These calculated values have been blurred a little, so none is exact

Task: estimate the approximate HSE06 result for a P atom occupying a Si site beside As in place of one Si atom in α-quartz SiO2 (remark: the host may rearrange around As_Si–P_Si(0); the host may rearrange around As_Si–P_Si(-2)).
Answer: transition level below conduction band (0/-2) 0.76 eV

Q: What does approximate HSE06 give for interstitial oxygen beside a Ga_Al substitution in α-Al2O3 (R-3c)?
A: The ε(+1/0) measured down from the conduction band edge is 7.28 eV.